Estimated by a model fitted to DFT

alpha-quartz SiO2 in P3221, C at an O site next to interstitial O
functional: ML-estimated HSE06
pair binding energy (C_O(+2) + O_i(0) → C_O–O_i(+2)): 5.16 eV

monoclinic HfO2 in P21/c, Se-on-O substitution next to one F atom in place of a host O atom
functional: ML-estimated HSE06
remark: shallow levels aren't counted
transition level above valence band (+1/-1): 5.29 eV

theta-Al2O3, interstitial H atom and the Mn-on-Al substitution side by side
functional: ML-predicted HSE06
binding energy in the neutral charge state: 3.19 eV

rutile SnO2, interstitial Cu beside Sb on the Sn site
functional: estimated HSE06
binding energy associated with Sb_Sn(+1) + Cu_i(+2) → Sb_Sn–Cu_i(+3): -0.8 eV

SiC, interstitially diffusing Mn in the +3 charge state, 3C
functional: estimated HSE06
migration barrier: 3 eV

wurtzite AlN, nearest-neighbor pair of a H_i interstitial and substitutional tungsten on the aluminum sublattice
functional: ML-predicted HSE06
remark: shallow levels aren't counted
CBM-referenced depth of ε(+1/0): 2.38 eV

β-Si3N4, Nb on Si's site next to Ti on Si's site
functional: surrogate HSE06
remark: shallow levels aren't counted
energy of the -2/-3 transition above the valence band top: 5.63 eV

Si in Fd-3m, barium hopping via vacancies, diamond-cubic, on Si's site, paired with a vacancy of Si, charge +2
functional: estimated r2SCAN
migration barrier: 2.32 eV

monoclinic ZrO2, barium in place of one zirconium atom paired with substitutional carbon on the oxygen sublattice
functional: ML-predicted HSE06
energy released by the reaction Ba_Zr(-2) + C_O(+6) → Ba_Zr–C_O(+4): 3.61 eV

HfZrO4 in Pc, N_O substitutional defect paired with the Ag_Zr substitutional defect at nearest-neighbour distance, an ordered alloy
functional: estimated HSE06
complex binding energy, Ag_Zr(-3) + N_O(-1) → Ag_Zr–N_O(-4): -0.47 eV

anatase TiO₂ in I4₁/amd, tetragonal, pair made of vanadium in an interstitial position and Ga on the Ti site
functional: ML-predicted HSE06
binding energy (positive if they attract) (between neutral defects): 3.06 eV